These calculated values have been blurred a little, so none is exact.

The table lists the approximate DFT (r2SCAN) binding energy (positive if they attract) (B_Al(+1) + Y_Al(0) → B_Al–Y_Al(+1)) for B on Al's site next to Y on Al's site in wurtzite AlN (P63mc) as 0.74 eV.
Here the binding energy (positive if they attract) (B_Ga(0) + N_i(-1) → B_Ga–N_i(-1)) for B on Ga's site next to interstitial N in wurtzite GaN (P63mc) is given by approximate hybrid DFT (HSE06) as about 1.9 eV.
As for the (Y_Al–C_O) defect complex in alpha-Al2O3 (R-3c, rhombohedral) (remark: C_O–Y_Al(+6) may not be converged; the host may rearrange around C_O–Y_Al(+6); C_O(+6) may not be converged), the binding energy (positive if they attract) (C_O(+6) + Y_Al(0) → C_O–Y_Al(+6)) with approximate DFT (r2SCAN) comes out at about 1.28 eV.
The binding energy (positive if they attract) (Ti_Hf(0) + H_i(+1) → Ti_Hf–H_i(+1)) that approximate PBE0 assigns to the (H_i–Ti_Hf) defect complex in ferroelectric orthorhombic HfO2 is 0.15 eV.
We report the approximate DFT (r2SCAN) binding energy (positive if they attract) (La_Al(0) + O_i(-2) → La_Al–O_i(-2)) for the (O_i–La_Al) defect complex in α-Al2O3 (R-3c, rhombohedral) as about 0.8 eV.
[approximate hybrid DFT (HSE06)] The binding energy (positive if they attract) (Fermi level at mid-gap) for the (Ga_i–N_O) defect complex in β-Ga2O3 (C2/m, monoclinic) is about 2.2 eV.
Approximate hybrid DFT (HSE06) predicts the binding energy (positive if they attract) (v_W(-1) + v_W(-1) → v_W–v_W(-2)) for the (V_W–V_W) defect complex in 2H-WSe2 to be 1.82 eV.
